ML-DFT (r2SCAN) gives tetragonal Zn4Au3La2Ge in P-4m2, No. 115 a plasma frequency of 4.09 eV.
ML-r2SCAN and r2SCAN+rVV10 predicts that monoclinic CaF5 in C2/c, No. 15 has an electronic permittivity of 3.08.
ML-r2SCAN+rVV10 gives monolayer WSi2N4 on Zr(10-10) a unrelaxed work of separation of 0.65 J/m².
ML-DFT (r2SCAN) predicts that the orthorhombic SnCuMg3 (101) surface in Pmma, No. 51 has a work function of 3.77 eV.